compound & symmetry & functional & result \\
\hline
CoSO$_{4}$ & I$\bar{4}$ & ML-r2SCAN+U & elastic constant (C13) 16 GPa \\
Th3CoCd3 & Fd-3m & ML-r²SCAN & elastic constant (C44) 31 GPa \\
Ca2MgAu3Sn4 & P-4m2 & ML-r²SCAN & states at Fermi level with spin-orbit coupling 0.28 per eV per atom \\
UMn$_{2}$Se$_{2}$ & I4/mmm & ML-r²SCAN & elastic constant (C13) 40 GPa \\
KY$_{2}$AgS$_{4}$ & Cmcm & ML-r2SCAN+rVV10 and r2SCAN & elastic constant (C13) 33 GPa \\
Mg$_{5}$Nb$_{10}$V$_{10}$O$_{24}$F$_{16}$ & C2 & ML-r2SCAN+U & distance to the next valence band of its spin 0.01 eV \\
C$_{18}$H$_{20}$CuN$_{6}$O$_{8}$ & P$\bar{1}$ & ML-r2SCAN+rVV10 & distance to the next valence band of its spin 0.45 eV \\
InAs$_{0.5}$P$_{0.5}$/AlAs$_{0.875}$Sb$_{0.125}$ interface on AlP$_{0.75}$Sb$_{0.25}$(001) & - & ML-HSE06 + spin-orbit coupling & predicted first layer's gap 0.9 eV \\
Sc2CuSi2 & P4/mbm & ML-r²SCAN & states at Fermi level 0.45 per eV per atom \\
InV$_{6}$Se$_{8}$ & P$\bar{1}$ & ML-r²SCAN & net moment 0.00 μB per atom \\
Ca$_{2}$Al$_{5}$Bi$_{5}$ & C2/m & ML-r2SCAN+rVV10 & interband ε2 (2 eV) 26 \\
Ba$_{2}$InScTe$_{5}$ & Cmc2$_{1}$ & ML-r2SCAN+rVV10 & Young's modulus 47 GPa \\